Machine-learning estimates, not calculations

According to ML-predicted r²SCAN+rVV10, Fm-3m CaSe(100) on P3121 BaZnO2(01-12) has a work of separation of 1.18 J/m^2.
At the ML-predicted r²SCAN+rVV10 level, P63/mmc Zr2InN(0001) on P42/mnm IrO2(100) shows a work of separation of 6.16 J/m^2.
According to ML-predicted r²SCAN+rVV10, Fd-3m LaPt2(111) grown on P63/mmc Ti3AlC2(0001) has a work of separation of 3.44 J/m^2.
At the ML-predicted r²SCAN+rVV10 level, Cmc21 Si2N2O(100) grown on Pnna BiNbO4(010) shows a work of separation of 1.96 J/m^2.
According to ML-predicted r²SCAN+rVV10, Fm-3m LaTe(100) grown on P6422 TaSi2(10-10) has a work of separation of 1.82 J/m^2.
According to ML-predicted r²SCAN+rVV10, P63/mmc Pr(0001) on P3121 GeO2(10-10) (remark: this method failed a lab check: work of separation) has a work of separation of 3.56 J/m^2.
At the ML-predicted r²SCAN+rVV10 level, Pm-3m Pd3Sn(100) grown on Cmce Ga(111) shows a work of separation of 3.58 J/m^2.
At the ML-predicted r²SCAN+rVV10 level, Pnma Cr3C2(001) on P3121 BaZnO2(01-12) (remark: this method failed a lab check: work of separation) shows a work of separation of 2.06 J/m^2.
At the ML-predicted r²SCAN+rVV10 level, R-3m RbLuO2(0001) grown on P-3m1 MgAl2C2(0001) shows a work of separation of 0.21 J/m^2.
At the ML-predicted r²SCAN+rVV10 level, Fd-3m Si(111) grown on Fm-3m K2O(111) shows a work of separation of 0.54 J/m^2.
At the ML-predicted r²SCAN+rVV10 level, Pn-3m Ag2O(100) grown on P-4m2 HgCdTe2(001) [zincblende (100)] shows a work of separation of 1.14 J/m^2.
At the ML-predicted r²SCAN+rVV10 level, Ni2B(112) covered by Pb(001) (remark: this method has passed no lab check, and failed one on pairs that react) shows a work of separation of 2.18 J/m^2.